Surrogate-model predictions

Within estimated r2SCAN, Re in interstitial configuration with charge 0 in HfO2 (P21/c) (monoclinic) is found to have a migration barrier of 2.69 eV. Mobile interstitial As [+1] in MgO (Fm-3m) (rock-salt) was studied in ML-estimated r2SCAN, where its diffusion barrier equals 1.08 eV. Interstitial Bi atoms [+1] in zinc-blende ZnS was studied in ML-r2SCAN, where its long-range migration barrier equals 0.81 eV. Within ML-predicted r2SCAN, vacancy-assisted Te on O sites (with V_O) with charge 0 in tetragonal SrTiO3 is found to have a kinetic barrier to long-range diffusion of 2.32 eV. Within surrogate r2SCAN, Sn in interstitial configuration in charge state +4 in rhombohedral YOF is found to have an activation energy for migration of 2.7 eV. Within estimated HSE06, the I_O-V_O pair in charge state +3 in Ga2O3 (C2/m) (β-phase) is found to have a migration enthalpy of 2.53 eV. Within surrogate HSE06, the Cl_P-V_P pair in the +1 charge state in InP (F-43m) (zinc-blende) is found to have a migration barrier of 2.3 eV. Within ML-estimated r2SCAN, interstitial Ag diffusion in Si2N2O (Cmc21) (orthorhombic, charge -1) is found to have a long-range migration barrier of 0.58 eV. Re_N with a neighbouring V_N in WC-type TaN was studied in ML-predicted r2SCAN, where its migration enthalpy equals 4.77 eV. Within ML-r2SCAN, Hf(i), q = 0 in zinc-blende GaAs is found to have an energy barrier for diffusion (excluding formation) of 1.58 eV. The +1 state of interstitial Pd in rutile SnO2 was studied in estimated r2SCAN, where its migration enthalpy equals 0.29 eV. Cu interstitial [+2] in MoS2 (P63/mmc) (bulk 2H) was studied in ML-r2SCAN, where its migration barrier equals 0.69 eV. Be on interstitial sites in the +2 charge state in zinc-blende CdTe was studied in surrogate r2SCAN, where its kinetic barrier to long-range diffusion equals 0.69 eV. Substitutional Pt on the Zr sublattice diffusing with a Zr vacancy in ZrN (Fm-3m) (rock-salt) was studied in surrogate r2SCAN, where its migration enthalpy equals 3.66 eV. The -6 state of Mg on Zr moving with a neighbouring V_Zr in ZrO2 (P42/nmc) (tetragonal) was studied in ML-HSE06, where its migration enthalpy equals 2.65 eV. Within ML-predicted r2SCAN, Ge substituting B and migrating via a B vacancy with charge +2 in zinc-blende BAs is found to have a kinetic barrier to long-range diffusion of 3.97 eV. Nb migration by the vacancy mechanism in SiC (P63mc) (4H, on C's site, paired with a vacancy of C, charge +2) was studied in ML-estimated r2SCAN, where its kinetic barrier to long-range diffusion equals 5.11 eV. Within ML-r2SCAN, Hf_W + V_W complex in W (bcc) is found to have a migration barrier of 1.97 eV. Within ML-r2SCAN, Br(C) diffusing via V(C) [0] in C (diamond-cubic) is found to have an activation energy for migration of 8.25 eV. S on interstitial sites, q = -2 in YF3 (orthorhombic) was studied in ML-r2SCAN, where its energy barrier for diffusion (excluding formation) equals 1.18 eV. Within ML-HSE06, the +2 state of Ti atom at an interstitial site in wurtzite BeO is found to have a long-range migration barrier of 1.28 eV. The Pd_Ta-V_Ta pair in TaC (rock-salt) was studied in ML-predicted r2SCAN, where its migration barrier equals 4.07 eV. Within surrogate r2SCAN, Mn_Zn with a neighbouring V_Zn, q = -1 in wurtzite ZnO is found to have a hopping barrier for long-range diffusion of 1.16 eV. Within estimated HSE06, S_O–V_O pair in the +1 charge state in hafnon, HfSiO4 is found to have a migration barrier of 3.5 eV. Within estimated r2SCAN, Cu on Ga moving with a neighbouring V_Ga, q = -4 in GaN (P63mc) (wurtzite) is found to have a rate-limiting migration barrier of 2.04 eV. N migration by the vacancy mechanism in ZrSiO4 (I41/amd) (zircon-type, on O's site, paired with a vacancy of O, charge 0) was studied in surrogate r2SCAN, where its migration barrier equals 3.21 eV. Within ML-r2SCAN, vacancy-assisted C on Zn sites (with V_Zn), q = -2 in zinc-blende ZnTe is found to have a hopping barrier for long-range diffusion of 2.13 eV. Within ML-r2SCAN, H_int in charge state -1 in TiO2 (rutile) is found to have a migration barrier of 0.85 eV. Mobile interstitial Ta, q = +2 in Hf0.5Zr0.5O2 in hafnia's polar orthorhombic form, with Hf and Zr in alternate (001) planes was studied in ML-r2SCAN, where its rate-limiting migration barrier equals 2.27 eV. Interstitial Pt [0] in BN (zinc-blende) was studied in surrogate r2SCAN, where its energy barrier for diffusion (excluding formation) equals 1.59 eV. Within surrogate r2SCAN, the 0 state of interstitial W atoms in Y3Al5O12 (Ia-3d) (garnet) is found to have a migration barrier of 1.29 eV. Within ML-estimated r2SCAN, Te in interstitial configuration in charge state +1 in ZnSe (zinc-blende) is found to have a diffusion barrier of 0.67 eV.